Ce2ZnN (P63/mmc), (10-10) surface by ML-GGA-PBEsol => E_surf 0.92 J/m^2
amorphous Hf7Se67Te26 by ML-r²SCAN+rVV10 (remark: a learned potential made the glass) => formation energy relative to the pure elements -0.08 eV atom⁻¹
Fm-3m hafnium oxide (111) with a P4/nmm lanthanum oxyfluoride (101) overlayer by ML-r²SCAN+rVV10 with HSE06 band edges => valence-band offset (film minus the substrate) 0.11 eV
BaLi2Fe12Hg2Br6O19 (#148) by ML-r²SCAN+U => E_form -1.50 eV atom⁻¹
olivine-type Mn2SnSe4 by ML-r²SCAN+rVV10 (remark: without LO-TO splitting) => maximum zone-center phonon frequency (no LO-TO splitting) 259 cm^-1
PbAu2O4 (#88) by ML-r²SCAN+U => incompressibility 114 GPa
Fe (Fm-3m), dilute Hf solute by ML-r²SCAN => enthalpy of dissolution of the solute from its elemental form 0.30 eV
(11-1) InNi6Sn7Au2 surface (#6) by ML-RPBE => adsorption energy of atomic oxygen at the GGA-RPBE level 0.83 eV
(101) Mg4W2O9 surface (#15), from the bulk band edges by ML-HSE06 => IP 4.36 eV
C2H3ON5 (#11), V_{O} center, Δμ at the growth limit of lowest defect ΔHf by ML-r²SCAN with HSE06 band edges (remark: further charges may be stable) => E_form (EF at midgap) 1.00 eV
junction between lanthanum indate and lead zirconate, pseudomorphic on Ba0.5Pb0.5TiO3(001) by an ML model of a dielectric-dependent hybrid+SOC (remark: this method failed a lab check) => valence-band offset (first layer minus the second layer) -0.60 eV
(001) V6Cu7Al surface (#12) by an ML model of the study of adsorption in HSE06+D4 (starting from r²SCAN's structures) => adsorption energy E_ads of OH calculated using HSE06 with the D4 dispersion correction -0.73 eV